Estimated by a model fitted to DFT

4H-SiC, Pt at a site normally held by Si next to Cl at a site normally held by C | ML-estimated HSE06 (remark: shallow levels aren't counted) | CBM-referenced depth of ε(+2/+1): 2.05 eV
α-Al2O3, Ge-on-Al substitution next to an extra F atom between lattice sites | surrogate HSE06 | Fermi-level-dependent binding energy at the conduction band's bottom: -0.55 eV
diamond, Sb_C–V_C complex with charge 0 | estimated HSE06 | energy barrier for diffusion (excluding formation): 10.46 eV
monoclinic HfO2, oxygen vacancy paired with a copper interstitial | estimated HSE06 | neutral-state association energy: 1.71 eV